Y5PdTe4 (I4/mmm)
functional: ML-r2SCAN+rVV10
K: 65 GPa

Y4AsS3 (P6_3/mmc, hexagonal)
functional: ML-r²SCAN
Young's modulus: 132 GPa

LaIn3Sn2Pd13Pt (I4/mmm, tetragonal)
functional: ML-r²SCAN
reflectance at the dip: 53 %

La3O3Se (P3m1, trigonal)
functional: ML-r2SCAN+rVV10
predicted derivative of the smallest direct gap with respect to ln V: -0.7 eV